1. non-crystalline silicon-tellurium-selenium (35 at.% Si, 20 at.% Te and 45 at.% Se): ML-r²SCAN+rVV10 (remark: a learned potential made the glass) elastic modulus 15 GPa